Compound  Method  Electron injection barrier [eV]
molybdenum(110) in contact with lanthanum indate (100) (orthorhombic perovskite type)  ML-r2SCAN+rVV10 with HSE06 band edges  0.76
Pt(111) on MgO(110) (rock salt structure)  ML-r2SCAN+rVV10 with HSE06 band edges  3.63
titanium aluminide (101) in contact with tungsten trioxide (001) (monoclinic tungsten trioxide type)  ML-r2SCAN+rVV10 with HSE06 band edges  -0.02
zinc(0001) in contact with beryllium aluminate (100) (olivine type)  ML-r2SCAN+rVV10 with HSE06 band edges  4.48